Machine-learning estimates for known or invented materials.

Formula & Space group & Functional & Drude plasma energy ħΩ_p [eV] \\
\hline
Mn$_7$Ni$_{23}$Sn$_4$Pd & Cmmm, #65 & ML-DFT-r2SCAN & 3.77 \\
In$_4$Ge$_2$Bi & P$\bar{1}$, #2 & ML-DFT-r2SCAN & 5.06 \\
La$_2$Ni$_4$GaSb$_3$ & P$\bar{4}$m2, #115 & ML-DFT-r2SCAN & 3.88 \\
Li$_{15}$Mg$_{21}$Cd$_7$Pb$_{14}$Au$_{17}$ & P$\bar{4}$m2, #115 & ML-DFT-r2SCAN & 4.70 \\
BaAg$_3$In$_3$ & Pmmn, #59 & ML-DFT-r2SCAN & 4.22 \\
VNiRhPr & F-43m & ML-DFT-r2SCAN & 3.24 \\
Sr$_2$Zr$_3$Al$_4$Ta & P$\bar{4}$m2, #115 & ML-DFT-r2SCAN & 2.35 \\
HfPt$_8$ & I4/mmm, #139 & ML-DFT-r2SCAN & 5.78 \\